Machine-learning estimates, not calculations

crystal, theory, remark, work of separation [J/m²]
fcc aluminum (111) covered by CsCl-type TbZn (110), estimated r2SCAN+rVV10, -, 2.03
tetragonal barium titanate (100) covered by rock-salt gadolinium antimonide (100), estimated r2SCAN+rVV10, this method failed a lab check: work of separation, 1.66
P63/mmc ZrNi3(10-10) on Pnma MoGe2(100), estimated r2SCAN+rVV10, -, 3.75
titanium dioxide (100) (P4₂/mnm) covered by bcc chromium (100), estimated r2SCAN+rVV10, this method failed a lab check: work of separation, 1.76